Calculated results with some random noise added

approximate r2SCAN run on monoclinic HfO2, Au atom at an interstitial site with charge -1 (remark: The r2SCAN search in 96 sites also met a path whose top is at only about 1.6 eV) finished: energy barrier for diffusion (excluding formation) (within the (1 0 0) plane) = 2.17 eV